A fitted model's guesses for known or invented materials (not first-principles results).

[ML-r²SCAN] Mg₆Ti₄Ni₆Sn₂Pd₃ [P4/mmm]: room-temperature resistivity = 45.8 uOhm cm